Learned estimates of DFT results (not simulated directly).

[ML-r2SCAN+rVV10 with HSE06 band edges] P63/mmc Ta3AlC2 (0001) on top of I41/amd In2S3 (001) (remark: this method failed a lab check): n-type SBH = 0.08 eV
[ML-r2SCAN+U and HSE06] HoCuO4 (I4122): ε(0) = 11.9
[ML-r2SCAN+rVV10 with HSE06 band edges] Al2SbSe4 (P4/nnc), point defect Va_Se (remark: further charges may be stable): acceptor ionization energy (0/-1) = 1.84 eV
[ML-vdW-DF3-opt2] Y2Te2S (R-3m): estimated energy band gap = 0.58 eV
[ML-r2SCAN] Au2In (Cmc21): ω_p = 5.79 eV
[ML-r2SCAN+rVV10] mercuric amidochloride (Pmma): bulk modulus B_0 = 29.3 GPa
[ML-r2SCAN with HSE06 band edges] Sr2CoTaO6 (I4/m), V on Ta's site (remark: further charges may be stable): (+1/0) donor level above the valence band = 0.91 eV
[ML-r2SCAN+rVV10 with HSE06 band edges] Pm-3m SmRh (100) on top of P42/m La2Pd2O5 (100) (remark: this method failed a lab check; 4f levels left out): n-type SBH = 0.63 eV
[an ML model of a dielectric-dependent hybrid+SOC] BaHf0.75Ti0.25O3/Na0.5Ag0.5TaO3 on LaInO3(001) (remark: this method failed a lab check): ΔE_c (Na0.5Ag0.5TaO3 relative to BaHf0.75Ti0.25O3) = -0.50 eV
[ML-r2SCAN+rVV10] amorphous Hf54Y38Ti8 oxide (remark: a learned potential made the glass): Young's modulus = 133 GPa
[ML-HSE06] BaInGaTe4 (P4/nbm): optical dielectric constant = 7.22
[ML-r2SCAN+rVV10] Os (0001) coating on Y2Si2O7 (110) (remark: this method failed a lab check): interfacial cleavage energy = 1.19 J m-2
[ML-r2SCAN+rVV10 with HSE06 band edges] Ru (0001) coating on Li2SiO3 (100): n-type SBH = 3.27 eV
[ML-HSE06+SOC] In0.1875Ga0.8125Sb/Al0.4375Ga0.5625As on GaSb(001) (remark: this method failed a lab check): ΔE_c (Al0.4375Ga0.5625As relative to In0.1875Ga0.8125Sb) = -0.23 eV
[ML-r2SCAN] Cd3Au in contact with a-SiO2 (remark: a learned potential made the glass; this method failed a lab check): effective metal work function = 3.90 eV
[ML-r2SCAN+rVV10] Sc15In3Ga2Se20 (P-3m1): bulk modulus B_0 = 47.5 GPa
[ML-r2SCAN] C6H21BN3P (Cc), point defect Va_C^{×}, C-rich: defect formation energy = 0.31 eV
[ML-HSE06] Ag2InGaS4 (1 0 2) (I-42m), from the bulk band edges: VBM depth below vacuum = 6.31 eV
[ML-r2SCAN] Ra2Li6Y3AgF23 (P-1): shear modulus = 25.9 GPa
[ML-r2SCAN+rVV10 with HSE06 band edges] P21/m TaSe3(10-1) on Pnma SrTa2O6(100) (remark: this method failed a lab check): n-type SBH = 1.42 eV
[ML-r2SCAN+rVV10] stack of two LaPSe3 monolayers (remark: this method failed a lab check): reversible work of separation per unit interface area = 0.275 J m-2
[ML-HSE06+SOC] interface of CdS0.75Te0.25 with In0.3125Al0.125Ga0.5625As0.5Sb0.5 on a (001) InP substrate (remark: this method failed a lab check): ΔE_c (In0.3125Al0.125Ga0.5625As0.5Sb0.5 relative to CdS0.75Te0.25) = 0.40 eV
[ML-r2SCAN+rVV10] HgSn13Se26 (P-1), (012) surface: E_vac − E_F = 5.40 eV
[ML-r2SCAN+rVV10 with HSE06 band edges] I4/mmm HfH2(112) on Fd-3m C(100) (remark: this method failed a lab check): n-type SBH = 4.40 eV